Rough figures, taken from calculations and perturbed at random

AlAs in F-43m, Ag migration by the interstitial mechanism, zinc-blende, charge +1; approximate r²SCAN; migration barrier in all three dimensions: 0.24 eV
orthorhombic YF3, Sn_i diffusion, q = +4; approximate r²SCAN; [0 1 0] migration barrier: 0.97 eV
3C-SiC, P_i diffusion, q = +3; approximate r²SCAN (remark: In r2SCAN a form with the displaced host atom further from the guest, or the host further rearranged, lies up to 0.5 eV below the lowest compact form); migration barrier in all three dimensions: 1.96 eV
bixbyite Sc2O3, migration of the Zr_Sc–V_Sc pair, q = -2; approximate HSE06; migration barrier in all three dimensions: 3.3 eV
bulk 2H-MoS2, Ca_i diffusion, q = +2; approximate HSE06 (remark: r2SCAN's barrier changed by -0.28 eV from the smaller supercell to the larger, so it may not be converged in the cell's size); energy barrier for migration within the (0 0 1) plane: 1.29 eV
fluorite-type CaF2, C_i diffusion, q = -2, unpaired electrons: 2; approximate r²SCAN (remark: In r2SCAN a form with the displaced host atom further from the guest, or the host further rearranged, lies up to 0.3 eV below the lowest compact form); energy barrier for migration within the (1 1 1) plane: 0.43 eV
Ge in Fd-3m, Ta migration by the interstitial mechanism, diamond-cubic, charge +1, unpaired electrons: 2; approximate HSE06; migration barrier in all three dimensions: 1.15 eV
Si2N2O in Cmc21, Na migration by the interstitial mechanism, orthorhombic, charge +1; approximate HSE06; [0 0 1] migration barrier: 0.51 eV
TiO2 in P42/mnm, Ta migration by the interstitial mechanism, rutile, charge +5; approximate r²SCAN (remark: r2SCAN's barrier changed by -0.34 eV from the smaller supercell to the larger, so it may not be converged in the cell's size; In r2SCAN another form that isn't compact lies up to 0.2 eV below the one that the barrier counts from); energy barrier for migration within the (0 0 1) plane: 1.61 eV
fluorite-type CoSi2, migration of the Mg_Co–V_Co pair; approximate r²SCAN; migration barrier in all three dimensions: 2.93 eV
rutile SnO2, Ta_i diffusion, q = +3; approximate r²SCAN (remark: At the lowest form or the saddle a carrier is only weakly bound, and spreads over much of the supercell); energy barrier for migration within the (0 0 1) plane: 1.93 eV
ZnSe, migration of the Ti_Zn–V_Zn pair, q = 0; approximate r²SCAN; migration barrier in all three dimensions: 0.75 eV
α-quartz GeO2, migration of the N_O–V_O pair, q = +1; approximate HSE06 (remark: r2SCAN's barrier changed by -0.34 eV from the smaller supercell to the larger, so it may not be converged in the cell's size; In r2SCAN a form with the empty site further from the guest, or the host further rearranged, lies up to 1.4 eV below the lowest compact form; The r2SCAN search in 243 sites also met a path whose top is at only about 2.0 eV); migration barrier in all three dimensions: 3.01 eV
tetragonal SnO, Mo_i diffusion, q = +2, unpaired electrons: 2; approximate r²SCAN (remark: The search reached its limit of time before it had tried every likely hop, so a lower path is likelier than usual); energy barrier for migration within the (0 0 1) plane: 1.21 eV
θ-Al2O3, N_i diffusion, q = -3; approximate HSE06; [0 1 0] migration barrier: 2.12 eV
MgO, migration of the Cu_Mg–V_Mg pair, q = -2, unpaired electrons: 1; approximate r²SCAN (remark: The lowest form has the vacancy as far from the guest as the definition allows, so they may repel, and be kept together only by the definition); migration barrier in all three dimensions: 2.12 eV
AlN, Ru_i diffusion, q = +1, unpaired electrons: 1; approximate r²SCAN (remark: r2SCAN's barrier changed by +0.38 eV from the smaller supercell to the larger, so it may not be converged in the cell's size; The lowest form's or the saddle's largest moves, in the smaller cell and then in HSE06, add up to over 0.8 Å, so HSE06's value is less sure); energy barrier for migration within the (0 0 1) plane: 1.42 eV
HfO2 in P21/c, Fe migration by the interstitial mechanism, monoclinic, charge 0, unpaired electrons: 2; approximate r²SCAN; energy barrier for migration within the (1 0 0) plane: 2.19 eV
Ga2O3 in C2/m, Be migration by the interstitial mechanism, β-phase, charge +2; approximate r²SCAN; [0 1 0] migration barrier: 0.73 eV
rock-salt ZrN, migration of the Mo_Zr–V_Zr pair; approximate r²SCAN (remark: The lowest form has the vacancy as far from the guest as the definition allows, so they may repel, and be kept together only by the definition); migration barrier in all three dimensions: 4.28 eV
Ni in Fm-3m, Sn migration by the vacancy mechanism, fcc, on Ni's site, paired with a vacancy of Ni; approximate r²SCAN; migration barrier in all three dimensions: 1.7 eV
GaAs in F-43m, H migration by the interstitial mechanism, zinc-blende, charge -1; approximate r²SCAN; migration barrier in all three dimensions: 1.03 eV
bulk 2H-WS2, La_i diffusion, q = +3; approximate r²SCAN (remark: r2SCAN's barrier changed by -0.44 eV from the smaller supercell to the larger, so it may not be converged in the cell's size); energy barrier for migration within the (0 0 1) plane: 1.54 eV
Al, migration of the Mo_Al–V_Al pair; approximate r²SCAN; migration barrier in all three dimensions: 2.64 eV
hexagonal La2O3, migration of the Fe_La–V_La pair, q = -3, unpaired electrons: 5; approximate HSE06; energy barrier for migration within the (0 0 1) plane: 1.78 eV
zinc-blende BN, C_i diffusion, q = 0; approximate r²SCAN; migration barrier in all three dimensions: 1.87 eV
monoclinic ZrO2, Ru_i diffusion, q = +4, unpaired electrons: 2; approximate r²SCAN; [1 0 1] migration barrier: 2.92 eV
hcp Ti, migration of the Si_Ti–V_Ti pair; approximate r²SCAN; energy barrier for migration within the (0 0 1) plane: 0.93 eV
Ru, migration of the Si_Ru–V_Ru pair; approximate r²SCAN; migration barrier in all three dimensions: 1.48 eV